Machine-learning estimates, not calculations

compound & theory & remark & work of separation [J m-2] \\
\hline
tetragonal Mg₂NF(101) with a cubic CoGa(110) overlayer & ML-estimated r2SCAN+rVV10 & this method failed a lab check: work of separation & 0.92 \\
orthorhombic PtGe(101) with a hexagonal Y₅Ge₃(10-10) overlayer & ML-estimated r2SCAN+rVV10 & - & 3.18 \\